Estimated by a model fitted to DFT

Task: estimate the ML-predicted HSE06 result for the S monovacancy with one N atom in an interstitial position as its nearest neighbour in zinc-blende ZnS (remark: shallow levels aren't counted).
Answer: E(+1/-1) − E_VBM 2.06 eV

Q: What does surrogate HSE06 give for Hf on Al's site next to Sn on Al's site in wurtzite AlN (remark: shallow levels aren't counted)?
A: The transition level above valence band (+2/0) is 3.67 eV.

Task: estimate the ML-estimated HSE06 result for Fe on Hf's site next to Ga on Si's site in hafnon (HfSiO4) (remark: shallow levels aren't counted).
Answer: 0/-1 level relative to the VBM 1.18 eV

Q: What does ML-estimated HSE06 give for B at a C site next to Ge replacing a Si atom in 3C-SiC in F-43m (remark: shallow levels aren't counted)?
A: The E(+1/0) − E_VBM is 0.16 eV.

Q: What does ML-HSE06 give for Nb occupying one Sc site with Si at a site normally held by Sc as its nearest neighbour in cubic Sc2O3?
A: The binding energy for Nb_Sc(+2) + Si_Sc(+1) → Nb_Sc–Si_Sc(+3) is 0.09 eV.

Task: estimate the estimated HSE06 result for a nearest-neighbor pair of a N atom occupying an As site and a Cl_As substitution in zinc-blende GaAs.
Answer: binding energy associated with Cl_As(+1) + N_As(0) → Cl_As–N_As(+1) 0.26 eV

Task: estimate the ML-r2SCAN result for B(i) [+1] in GeO2 in P42/mnm (rutile).
Answer: kinetic barrier to long-range diffusion 1.29 eV

Q: What does estimated HSE06 give for substitutional Fe on the Hf sublattice beside substitutional Be on the Hf sublattice in monoclinic HfO2?
A: The binding energy (positive if they attract) (Fermi level at mid-gap) is -0.16 eV.

Task: estimate the ML-predicted HSE06 result for the nearest-neighbour configuration of a single In atom replacing Ga and the V_P defect in 3C-GaP.
Answer: fixed-charge binding energy (q = -3) 0.65 eV

Q: What does ML-HSE06 give for a complex of the Se_O substitutional defect and Ge occupying one Al site at nearest-neighbour separation in alpha-Al2O3?
A: The energy lowering upon pairing, Ge_Al(-2) + Se_O(0) → Ge_Al–Se_O(-2) is 0.87 eV.

Task: estimate the ML-estimated r2SCAN result for Ag migration by the vacancy mechanism in TaC in Fm-3m (rock-salt, on C's site, paired with a vacancy of C).
Answer: hopping barrier for long-range diffusion 5.87 eV

Task: estimate the ML-estimated HSE06 result for a vacant beryllium site beside a Sc_Be substitution in wurtzite BeO (remark: shallow levels aren't counted).
Answer: energy of the +2/+1 transition above the valence band top 0.33 eV